crystal & space group & case & theory & remark & result \\
\hline
YDyO$_3$/4H-SiC & - & - & ML-r²SCAN with hybrid band edges & a learned potential made the glass; this method failed a lab check; 4f levels left out & electron barrier -0.2 eV \\
Ta3VZn7Pd16Pt21 & P-3m1 & - & ML-r²SCAN & - & estimated band gap 0.0 eV \\
monoclinic BEL & C2/c, #15 & - & ML-r²SCAN & - & energy of formation -3.4 eV/atom \\
tetragonal HoMn$_4$In$_8$(100) surface & I4/mmm, #139 & - & an ML model of the study of adsorption in HSE06+D4 (starting from r²SCAN+rVV10's structures) & - & adsorption energy of H by HSE06+D4 -0.5 eV \\
SrMnO$_3$ (100) covered by Ag (100) & - & - & ML-r²SCAN+rVV10 with HSE06 band edges & this method failed a lab check & electron barrier 0.2 eV \\
rhombohedral GeTe (11$\bar{2}$0) on SrSnO$_3$ (010) & - & - & ML-r²SCAN+rVV10 & this method failed a lab check & work of separation 0.9 J/m² \\
orthorhombic Si$_2$Se$_3$(130) surface & Cmcm, #63 & - & ML-r²SCAN+rVV10 & - & surface energy 0.2 J/m2 \\
orthorhombic In$_2$MoSbO$_8$ & Cmmm, #65 & at T = 300 K & ML-r²SCAN+U & - & isotopically pure lattice thermal conductivity 23 W/(m K) \\
rhombohedral calcium metagermanate(01$\bar{1}$2) surface & R$\bar{3}$, #148 & - & an ML model of the study of adsorption in HSE06+D4 (starting from r²SCAN's structures) & - & adsorption energy of F by HSE06+D4 1.1 eV \\
amorphous AlCaO$_x$N$_y$ (Al:Ca = 86:14, O:N = 73:27) & - & - & ML-r²SCAN with HSE06's shift & a learned potential made the glass; this method failed a lab check & estimated Tauc gap 4.6 eV \\
orthorhombic Sr$_2$Mg$_5$Zn$_5$ & Pmmm, #47 & - & ML-r²SCAN & - & bulk modulus 43 GPa \\
orthorhombic Ni$_3$Fe$_5$(010) surface & Cmmm, #65 & - & ML-RPBE & - & adsorption energy of OH by RPBE -0.5 eV \\
tetragonal CaGaAlSe$_4$ & P4/nbm, #125 & - & ML-r²SCAN+rVV10 & - & bulk modulus 39 GPa \\
BaPt6Al & P4/mmm & - & ML-r²SCAN & - & estimated band gap 0.0 eV \\
orthorhombic Cu$_3$Sb$_2$ & Ibam, #72 & - & ML-r²SCAN & - & energy of formation 0.1 eV/atom \\
orthorhombic Zr$_4$GaS$_2$(110) surface & Cmcm, #63 & - & ML-r²SCAN & - & surface energy 1.4 J/m2 \\
Y3Zr3Sc3Pt3Rh & Pm & - & ML-r²SCAN & - & energy of formation -0.8 eV/atom \\
cubic SrMn$_{13}$ & Fm$\bar{3}$c, #226 & - & ML-r²SCAN & - & shear modulus 57 GPa \\
triclinic BaFS$_3$ & P1, #1 & - & ML-HSE & - & energy of formation -1.7 eV/atom \\
bilayer AgGaP2Se6 & - & - & ML-r²SCAN+rVV10 & this method failed a lab check & work of separation 0.27 J/m² \\
orthorhombic BaSrTi$_4$N$_6$(111) surface & Cmc2$_1$, #36 & - & ML-r²SCAN & - & work function 2.4 eV \\
rhombohedral La$_2$AsO & R$\bar{3}$m, #166 & - & ML-r²SCAN+rVV10 & - & plasma frequency 3.7 eV \\
triclinic Cu$_2$Co$_3$V(PO$_4$)$_6$ & P1, #1 & - & ML-r²SCAN+U & - & energy of formation -2.0 eV/atom \\
Cd (0001)/ML ZrS$_3$ junction & - & - & ML-r²SCAN+rVV10 & - & unrelaxed work of separation 0.5 J/m² \\
hexagonal tungsten(IV) sulfide(0001) surface & P6$_3$/mmc, #194 & - & ML-r²SCAN+D4 & - & ionization energy 5.6 eV \\
monoclinic trinickel bis(orthophosphate) & P2$_1$/c, #14 & (111)-oriented surface & ML-r²SCAN & - & ionization energy 6.9 eV \\
InAs/In$_{0.125}$Al$_{0.625}$Ga$_{0.25}$As$_{0.625}$Sb$_{0.375}$ heterojunction, pseudomorphic on InP(001) & - & - & ML-HSE06+SOC & this method failed a lab check & electron barrier from the first layer into the second 1.1 eV \\
Sr3Fe6CuHgO14 & R3m & - & ML-r²SCAN+U & - & hole mass 2.6 m_e \\
triclinic Mg$_{12}$ZnSi$_2$SnAs$_{12}$ & P$\bar{1}$, #2 & interstitial H (H$_\text{i}$) & an ML model of the study of a defect (r²SCAN, against HSE06's band edges) & further charges may be stable & defect's formation energy in mid-gap, under the growth that favours it 1.2 eV \\
amorphous Mg$_{0.49}$Si$_{0.35}$Ta$_{0.1}$Al$_{0.06}$O$_{1.53}$ & - & - & ML-r²SCAN & a learned potential made the glass & estimated gap with tail states 4.2 eV \\
CdSiAs$_2$ (110)/Pb$_2$ZrTiO$_6$ (110) [perovskite (100)] interface & - & - & ML-r²SCAN+rVV10 with HSE06 band edges & - & valence offset (film less substrate) 2.0 eV \\
Mn3Co3Si7Au & P4/mmm & (103) surface & ML-r²SCAN & - & work function 4.8 eV \\